Machine-learning estimates for possibly hypothetical materials (not simulated directly).

With ML-r2SCAN meta-GGA, we obtain for Gd(TeO4)F (P21/c, No. 14) a mean atomic volume of 14.5 Å^3/atom.

Calculations on BaMgMnS3 (Cmcm, No. 63) with ML-r2SCAN meta-GGA yield an amorphous limit of the lattice thermal conductivity of 0.692 W m⁻¹ K⁻¹.

With ML-r2SCAN meta-GGA, we obtain for Mn3Ru4Ag (Pmmm) a spin polarization P at the Fermi energy of 32 %.

Calculations on CaCu3SiBSbO9 (P-1, No. 2) with ML-DD-r2SCANH with spin-orbit coupling yield an offset of the lowest direct gap above the band gap computed with DD-r²SCANH of 0.041 eV.

Calculations on EuPd3B (Pm-3m) with ML-r2SCAN meta-GGA (remark: probably metallic, and in good metals electrons carry most of the heat) yield an amorphous limit of the lattice thermal conductivity of 0.691 W m⁻¹ K⁻¹.

Calculations on dicesium cadmium tetrabromide (P21/c, No. 14) with ML-r2SCAN+rVV10 yield a ν of 0.322.

With ML-r2SCAN meta-GGA, we obtain for SrFeCoP2 (I-4m2, No. 119) an elastic tensor component C13 of 50 GPa.

With ML-r2SCAN meta-GGA, we obtain for a neutral copper monovacancy in LaY3CuPt3GaSi3 (P1, No. 1) a vacancy-induced Δμ_tot of 0.003 Bohr magnetons.

Calculations on YSI (Pmmn, No. 59) (temp. 300 K) with ML-r2SCAN+rVV10 yield a κph with boundary scattering for 100 nm grains of 2.08 W m⁻¹ K⁻¹.

With ML-r2SCAN meta-GGA, we obtain for Y2PtGe2 (P4/mbm, No. 127) an elastic tensor component C33 of 184 GPa.

With ML-r2SCAN meta-GGA, we obtain for Y8NO3Te4 (R-3m) a wavelength of the reflectance dip of 430 nm.

With ML-r2SCAN+SOC, we obtain for Si4B4O7N4H2 (C2, No. 5) a r2SCAN-calculated gap including spin-orbit effects of 5.17 eV.

With ML-r2SCAN meta-GGA, we obtain for NbRh6Zn5 (Cmmm) a mean ε2 over 800–2500 nm (interband only, no Drude term) of 31.3.

With ML-r2SCAN meta-GGA, we obtain for a neutral S vacancy in Mg2HgBeS4 (I-42m) (S-rich) an E_f (unrelaxed) of 4.03 eV.

Calculations on Tm2ScAl4InO12 (Pmn21, No. 31) with ML-HSE06, of the electrons alone, at long wavelengths yield an optical birefringence of 0.024.

Calculations on ordered Ba0.5Ca0.5AlBC2 (Pm, No. 6) with ML-r2SCAN meta-GGA yield a bulk modulus of 107 GPa.

Calculations on InAl2TiO6 (Pbcn, No. 60) with ML-HSE06 hybrid DFT yield an optical birefringence of 0.069.

With ML-r2SCAN shifted to the HSE06 gap, we obtain for Mg2(BiO3)F (Pnma) a direct absorption coefficient at 589 nm of 0.0 per μm.

With ML-r2SCAN meta-GGA, we obtain for La4CoGa12 (R3, No. 146) a reflectance at 550 nm of 62.8 %.

With ML-r2SCAN meta-GGA, we obtain for Y2Rh3LiU4 (P-4m2, No. 115) an Im ε_inter at ħω = 1.5 eV of 30.3.

Calculations on melt-quenched amorphous Ge37Sb11Si23Se29 with ML-r2SCAN+rVV10 (remark: a learned potential made the glass) yield a mean bond length of 2.464 Å.

With ML-r2SCAN+rVV10, we obtain for KScTe2 (R-3m, No. 166) (temp. 300 K) a percentage of the inverse lifetime of heat-carrying phonons due to four-phonon collisions of 10.2.

With ML-r2SCAN+U, we obtain for V3Sr3F8 (C2/m) a Debye temp. of 349 K.

With ML-r2SCAN meta-GGA, we obtain for K3Mg11Al24Ni2Pt5 (P-3m1, No. 164) a magnetic polarization J of 0.021 T.